formula, symmetry, case, method, remark, result
Sc3IrIn2Al3, "P-62m, #189", -, ML-r2SCAN, -, bulk modulus B 97 GPa
AuAlSeS, "R3m, #160", vacant S site, ML-r2SCAN+rVV10 with HSE06 band edges, further charges may be stable, acceptor level (0/-) above Ev 1.6 eV